Estimated by a model fitted to DFT

InGaZnO4, Mn_i in charge state +1, ordered crystalline by ML-estimated HSE06 -> migration energy 0.53 eV
diamond-cubic Ge (Fd-3m), Ga in place of one Ge atom next to substitutional Mg on the Ge sublattice by estimated HSE06 -> energy lowering upon pairing, Ga_Ge(-1) + Mg_Ge(-2) + 2 h⁺ → Ga_Ge–Mg_Ge(-1) -0.09 eV
monoclinic ZrO2, nearest-neighbour pair of an extra O atom between lattice sites and La at a site normally held by Zr by estimated HSE06 (remark: shallow levels aren't counted) -> position of the +2/+1 level above the VBM 0.56 eV
zinc-blende SiGe (F-43m), vanadium (V, which isn't a vacancy) on Si's site next to interstitial O, an ordered alloy by ML-estimated HSE06 -> E_bind (energy released on pairing) for vanadium_Si^• + O_i^× -> (vanadium_Si-O_i)^• 0.49 eV
HfO2 (Pca21), first-neighbour pair formed by interstitial Co and substitutional Si on the Hf site by ML-HSE06 -> binding energy of the pair in charge state +1 1.07 eV
zinc-blende ZnTe, nearest-neighbour configuration of Al occupying one Zn site and one La atom in place of a host Zn atom by surrogate HSE06 -> binding energy (positive if they attract) (between neutral defects) -0.13 eV
Si3N4, interstitial Au in the 0 charge state, β-phase by surrogate HSE06 -> hopping barrier for long-range diffusion 0.26 eV
bixbyite In2O3, nearest-neighbor pair of yttrium substituting for indium and magnesium in place of one indium atom by surrogate HSE06 -> reaction energy gain for Mg_In(0) + Y_In(0) → Mg_In–Y_In(0) 0.1 eV
NiSi2, Ga substituting Si and migrating via a Si vacancy, fluorite-type by ML-predicted r2SCAN -> diffusion barrier 1.92 eV
2H-AlN, Zn_Al substitutional defect paired with Na at a site normally held by Al at nearest-neighbour distance by ML-estimated HSE06 -> equilibrium binding energy at the valence band's top 0.3 eV
zinc-blende InP, O on P's site next to W on In's site by ML-estimated HSE06 (remark: shallow levels aren't counted) -> transition level above valence band (+1/0) 1.03 eV
rock-salt MgO, first-neighbour pair formed by the C_i defect and an interstitial Fe atom by ML-estimated HSE06 (remark: shallow levels aren't counted) -> energy of the +1/0 transition above the valence band top 4.04 eV